According to ML-r²SCAN+rVV10 with HSE06 band edges, the Tl(0001)/KCl(001) interface has an electron barrier of 2.54 eV.
At the ML-r²SCAN+rVV10 with HSE06 band edges level, RuAl(110) on SnO2-ended BaSnO3(001) (cubic perovskite structure) shows an electron barrier of -0.26 eV.
According to ML-r²SCAN+rVV10 with HSE06 band edges, the Os(0001)/quartz-structured GeO2(0001) interface has an electron barrier of 0.94 eV.
At the ML-r²SCAN+rVV10 with HSE06 band edges level, Ag(001) on CaZrO3(001) (orthorhombic perovskite structure) shows an electron barrier of 2.01 eV.
According to ML-r²SCAN+rVV10 with HSE06 band edges, the NiAl(110)/bixbyite-structured In2O3(110) interface has an electron barrier of -0.34 eV.
According to ML-r²SCAN+rVV10 with HSE06 band edges, the Pb(111)/InTaO4(−111) interface has an electron barrier of 1.91 eV.
At the ML-r²SCAN+rVV10 with HSE06 band edges level, Cu(001) on PbF2(111) (fluorite structure) shows an electron barrier of 2.16 eV.
At the ML-r²SCAN+rVV10 with HSE06 band edges level, the TiN(001)/Na2O(110) interface shows an electron barrier of -0.01 eV.
At the ML-r²SCAN+rVV10 with HSE06 band edges level, the Pb(111)/β-silicon nitride-structured Si3N4(10−10) interface shows an electron barrier of 3.60 eV.
At the ML-r²SCAN+rVV10 with HSE06 band edges level, the Ni(111)/YPO4(100) interface shows an electron barrier of 3.74 eV.
At the ML-r²SCAN+rVV10 with HSE06 band edges level, Ir(111) on LaGaO3(010) (orthorhombic perovskite structure) shows an electron barrier of 3.05 eV.
At the ML-r²SCAN+rVV10 with HSE06 band edges level, W(110) on LaOBr(001) (matlockite structure) shows an electron barrier of 1.36 eV.
According to ML-r²SCAN+rVV10 with HSE06 band edges, the Al3Sc(111)/brookite-structured TiO2(110) interface has an electron barrier of 0.25 eV.
At the ML-r²SCAN+rVV10 with HSE06 band edges level, Pd(001) on Sb2O3(100) (valentinite structure) shows an electron barrier of 1.63 eV.
According to ML-r²SCAN+rVV10 with HSE06 band edges, the Cu3Au(111)/corundum-structured In2O3(11−20) interface has an electron barrier of -0.33 eV.
At the ML-r²SCAN+rVV10 with HSE06 band edges level, the Be(0001)/rutile-structured GeO2(110) interface shows an electron barrier of 0.54 eV.
At the ML-r²SCAN+rVV10 with HSE06 band edges level, the La(111)/ZrO2-terminated BaZrO3(001) interface shows an electron barrier of 0.31 eV.
According to ML-r²SCAN+rVV10 with HSE06 band edges, Re(0001) on SiO2(001) (α-cristobalite structure) has an electron barrier of 3.37 eV.
At the ML-r²SCAN+rVV10 with HSE06 band edges level, Pb(111) on GeO2(100) (rutile structure) shows an electron barrier of -0.32 eV.
According to ML-r²SCAN+rVV10 with HSE06 band edges, Pt(111) on YF3(111) (β-YF3 structure) has an electron barrier of 5.29 eV.
At the ML-r²SCAN+rVV10 with HSE06 band edges level, the Pd(001)/Li3PO4(110) interface shows an electron barrier of 5.02 eV.
According to ML-r²SCAN+rVV10 with HSE06 band edges, the CuPd(110)/HfSiO4(101) interface has an electron barrier of 4.14 eV.
At the ML-r²SCAN+rVV10 with HSE06 band edges level, Fe(110) on SrHfO3(001) (orthorhombic perovskite structure) shows an electron barrier of 1.64 eV.
According to ML-r²SCAN+rVV10 with HSE06 band edges, the Ni(111)/SrMoO4(001) interface has an electron barrier of 0.99 eV.